In place of calculations or measurements, all entries below give a machine-learned model's estimate of what the named method would yield. Some random noise has been added.

Using ML-r2SCAN+rVV10, we find that the interfacial work of separation for TiAl(101)/CrB-type TaB(111) with O at 0.71 monolayer coverage between film and substrate (remark: this method has passed no lab check, and failed one on pairs that react) is 1.63 J/m2.
The short answer is that the ML-r2SCAN+rVV10 relaxed film-substrate work of separation for an overlayer of Al(111) on ZrSi(210) (FeB structure) with 5.5e14 atoms/cm² of S at the buried interface (remark: this method has passed no lab check, and failed one on pairs that react) is about 1.08 J/m².
As for the Bi(0001)-on-Sc-ended ScB2(0001) (aluminium diboride structure) interface carrying 9.9e14 N atoms per square centimetre (remark: not checked against measurements), the work of adhesion (energy per area to part the interface into relaxed surfaces, leaving the impurity where the energy is lower) with ML-r2SCAN comes out at 0.8 J/m².
The relaxed work of separation (impurity left on the energetically preferred surface) that ML-r2SCAN+rVV10 assigns to Ag(001) on C40-type TaSi2(11-21) with 2.6e14 N atoms per square centimetre trapped beneath the film (remark: this method has passed no lab check, and failed one on pairs that react) is 1.7 J/m².
We consider Tl(0001) on SnO2-ended BaSnO3(001) (cubic perovskite structure) with a sheet density of 2.5e14 H atoms per cm² trapped beneath the film (remark: this method failed a lab check: a work of adhesion's change between two substrates), for which the ML-r2SCAN+rVV10 work of adhesion (energy per area to part the interface into relaxed surfaces, leaving the impurity where the energy is lower) is about 0.60 J/m².
The relaxed work of separation that ML-r2SCAN+rVV10 assigns to the Rh(001)/LaPO4(010) (monazite structure) stack with C impurities at 3.5e14 cm⁻² between the layers (remark: this method failed a lab check: a work of adhesion's change between two substrates) is 0.6 J/m².
Our ML-r2SCAN estimate of the work of adhesion (energy per area to part the interface into relaxed surfaces, leaving the impurity where the energy is lower) for a layer of Ta(110) on a substrate of scheelite-type LiYF4(101) with O at 2.2 atoms per nm² sandwiched between them (remark: not checked against measurements) is 0.6 J/m2.
The short answer is that the ML-r2SCAN work of separation (relaxed separated slabs minus the joined interface, per unit area, with the impurity on its preferred side) for the Ag(111)/YB6(111) (calcium hexaboride structure) junction incorporating 13.8 Mn atoms per square nanometre (remark: not checked against measurements) is about 2.6 J/m².
Note on Cu(001) deposited over Ti at a dose of 7.3e14 cm^-2 on V2O5(001) (shcherbinaite structure) (remark: not checked against measurements): relaxed separation work (lower of the values for leaving the impurity on the film or on the substrate) with ML-r2SCAN is about 1.5 J/m2.
[ML-r2SCAN] The relaxed work of adhesion for Ta-ended TaN(10-11) (tungsten carbide structure) covered first with H at an areal density of 12.7 nm^-2 and then with Co(0001) (remark: not checked against measurements) is 2.8 J/m2.
For the relaxed separation work of rutile-type MgF2(110) covered first with B impurities at 4.0e14 cm⁻² and then with Ag(001) (remark: this method failed a lab check: a work of adhesion's change between two substrates), ML-r2SCAN+rVV10 yields 0.4 J/m².
We report the ML-r2SCAN+rVV10 relaxed interfacial work of separation for the W(110)/cubic perovskite-type SrMoO3(110) junction incorporating C at a dose of 5.6e14 cm^-2 (remark: this method has passed no lab check, and failed one on pairs that react) as about 3.00 J/m².
With the ML-r2SCAN+rVV10 functional, the interfacial work of separation (both surfaces relaxed, impurity retained by the one that binds it more strongly) for the interface between In(101) and SrMoO3(110) (cubic perovskite structure) containing Al at 3.6 atoms per nm² (remark: this method has passed no lab check, and failed one on pairs that react) works out to 1.4 J/m².
In ML-r2SCAN, the work of separation (relaxed, with the impurity staying on whichever surface gives the lower energy) associated with the interface between Cr(110) and ZnO(10-10) (wurtzite structure) containing H at 11.9 atoms per nm² (remark: not checked against measurements) is about 1.07 J/m2.
The ML-r2SCAN+rVV10 data give the work of separation (relaxed separated slabs minus the joined interface, per unit area, with the impurity on its preferred side) for an interface holding 6.7e14 H atoms per square centimetre between Re(0001) and tetragonal zirconia-type HfO2(101) (remark: this method failed a lab check: a work of adhesion's change between two substrates) as about 0.76 J/m2.
Evaluating the separation energy per unit area (after relaxation, impurity kept on the side that minimizes the energy) for the Pt(001)/matlockite-type BiOCl(001) junction incorporating an amount of Zr equivalent to 0.60 ML (remark: not checked against measurements) with ML-r2SCAN gives 1.2 J/m2.
Density functional theory with ML-r2SCAN+rVV10 puts the work of separation (relaxed, with the impurity staying on whichever surface gives the lower energy) for Pd(111) on tetragonal zirconia-type HfO2(101) with 6.7e14 atoms/cm² of C where the two meet (remark: this method failed a lab check: a work of adhesion's change between two substrates) at about 1.5 J/m2.
The ML-r2SCAN+rVV10 interfacial work of separation for a film of K(110) on TiAl-ended antiperovskite-type Ti3AlC(001) with C at 8.7 atoms per nm² at the interface (remark: this method has passed no lab check, and failed one on pairs that react) is 0.6 J/m².
